Surrogate-model predictions for known or invented materials (not simulated directly)

monoclinic Dy2S3O12 in C2/c, no. 15; ML-r2SCAN; bulk modulus B0 67 GPa
tetragonal La16SiSb2Rh3Se10 in P-42m, no. 111; ML-r2SCAN+rVV10; formation energy from the elements -1.81 eV per atom
interface of InGaSb (18.75% In) with AlGaSb (18.75% Al), strained to In0.75Al0.25As (001); ML-HSE06+SOC (remark: this method failed a lab check); conduction band offset ΔEc (positive if lower in the first layer) 0.22 eV
monolayer WSSe (S side down) on In(101); ML-r2SCAN+rVV10 with HSE06 band edges (remark: this method failed a lab check); n-type Schottky barrier 0.25 eV
orthorhombic TaHoN2(100) in Pnma, no. 62; an ML model of the study of adsorption in HSE06 (starting from r2SCAN's structures); H adsorption energy (HSE06) -1.15 eV
YZn on Si(110), with segregated Be; ML-r2SCAN with HSE06 band edges (remark: this method failed a lab check); n-type Schottky barrier 0.38 eV
monoclinic ScBiLa2O6 in P2_1/c, no. 14; ML-r2SCAN; bulk modulus B0 145 GPa
orthorhombic CaKSbI6 in Imm2, no. 44; ML-r2SCAN+rVV10; formation energy from the elements -1.14 eV per atom
interface between VZn3 and SiGe(110); ML-r2SCAN with HSE06 band edges (remark: this method failed a lab check); n-type Schottky barrier 0.67 eV
tetragonal K3S in I-42m, no. 121; ML-r2SCAN; electrical resistivity at 300 K 14.9 micro-ohm cm
tetragonal BiCe2O2 in I4/mmm, no. 139; ML-r2SCAN; formation energy from the elements -2.90 eV per atom
a-Si–Al–O–N (35.4 at.% Si, 1.5 at.% Al, 43.6 at.% O and 19.6 at.% N); ML-r2SCAN (remark: a learned potential made the glass); energy of formation -2.23 eV per atom
monoclinic SrCuS2O6 in C2/c, no. 15; ML-r2SCAN; effective mass of holes 13.3 m_e
interface of K0.5Ag0.5NbO3 with LaAl0.5In0.5O3, strained to SrTiO3 (001); an ML model of a dielectric-dependent hybrid+SOC (remark: this method failed a lab check); valence band offset ΔEv (positive if lower in the second layer) 0.69 eV
a-GaGeAsSe (atomic ratio Ga:Ge:As:Se = 9:49:15:27); ML-r2SCAN+rVV10 (remark: a learned potential made the glass); formation energy E_f -0.07 eV per atom
LiMgVO4 in Cmcm, (111) surface; ML-r2SCAN+rVV10; surface energy γ 1.08 J m-2
Cu2HgBiTeSe3 in Cm, (20-1) surface; ML-r2SCAN+rVV10; surface energy γ 0.40 J m-2
amorphous SiO2–HfO2 dielectric stack incorporating a layer of Sc–Tc–O with cation fractions of 75% Sc and 25% Tc; ML-r2SCAN (remark: a learned potential made the glass; this method failed a lab check; the HfO2 is largely crystalline); ΔVth -0.215 V
bcc chromium metal, tin dissolved at low concentration; ML-r2SCAN; solution energy relative to the elemental solute 1.06 eV
TaPO2N2 in I41md, (100) surface; ML-r2SCAN; ionization potential (IP) 6.82 eV
SrAl4O7 in C2/c, Si on Al's site; ML-r2SCAN with HSE06 band edges (remark: further charges may be stable); (+1/0) level relative to the valence band maximum 5.45 eV
Cs3OsH7 in Fmm2, (100) surface; ML-r2SCAN; ionization potential (IP) 3.12 eV
trigonal AuPdBa2(0001) in P-3m1, no. 164; ML-r2SCAN; workfunction 2.29 eV
cubic CeO2(111)/orthorhombic BeSiN2(010) interface; ML-r2SCAN+rVV10 with HSE06 band edges; valence band offset ΔEv (positive if lower in the substrate) -0.97 eV